Output of a DFT surrogate for possibly hypothetical materials.

Formula	Symmetry	Functional	Rms Fermi velocity [×10⁵ m/s]
Co9 Ge6 Sr1	P-3m1	ML-r²SCAN	2.4
Ca3In	Im-3m	ML-r²SCAN	4.0
Fe8 S1	I4/mmm	ML-r²SCAN	3.5
SrCa3Ir	P63/mmc	ML-r²SCAN	4.4
Gd6 S3 Se2	R-3m	ML-r²SCAN	3.3
Bi5 Ca1	Cmmm	ML-r2SCAN+rVV10	8
Ca1 In2 Y1	Amm2	ML-r²SCAN	4.7
Ba4Ni2Au5	P2/m	ML-r²SCAN	4.1
Ni2 S1	C2/c	ML-r²SCAN	3.3
Ag1 Al3 Te4 W2 Zr4	I4/mmm	ML-r²SCAN	4.1
Bi3 Sm5	P63/mcm	ML-r²SCAN	3.2
Si1 Zr2	I4/mcm	ML-r²SCAN	4.8